# Learned estimates of DFT results for real and hypothetical materials (not calculations)

Mg$_{6}$PdPt$_{5}$ (#65); ML-r²SCAN; estimated band-gap energy: 0.00 eV